## CrMg3P4 in Pca21, orthorhombic
ML-r2SCAN+rVV10 results
largest atomic moment: 3.0 μB